Machine-learning estimates, not calculations

surrogate HSE06 run on monoclinic HfO2 (P21/c), F occupying one O site in the first coordination shell of Nb occupying one Hf site finished: binding energy at E_F = mid-gap = -0.31 eV
ML-predicted HSE06 run on 4H-SiC (P63mc), Be on Si's site next to vanadium (V, which isn't a vacancy) on Si's site finished: binding energy Eb for n-type limit, EF = Ec (energy released on pairing) = -0.84 eV